Estimates, from a fitted model

Columns: ML-estimated band-gap energy [eV]; ML-estimated volume per atom [Å³ per atom]; ML-estimated thermal conductivity [W/m·K]; ML-estimated formation enthalpy per atom [eV/atom]
Li2Si0.98Ge0.02SeO6, 5.44, 10.2, 3.9, -2.03
Sn2SeI2, 1.44, 34, 0.50, -0.43
LaVZn2Ga2S9, 2.02, 22, 1.0, -1.19
Nd2ZrO5, 4.70, 14.8, 2.8, -3.80
AlCa4O8Os, 1.49, 12.1, 2.6, -2.86
K2P4Pd3O14, 2.32, 14.5, 4.3, -2.04
HgYb2O4, 3.87, 14.1, 3.0, -2.81
AlDy3S6, 2.92, 22, 1.6, -2.10